Estimated by a model fitted to DFT

When an interstitial N atom adjacent to P at the O position (N_{i}–P_{O}) in monoclinic hafnia is calculated with ML-DFT-HSE06 (remark: shallow levels aren't counted), the transition level ε(+2/+1) measured from the VBM is 2.82 eV.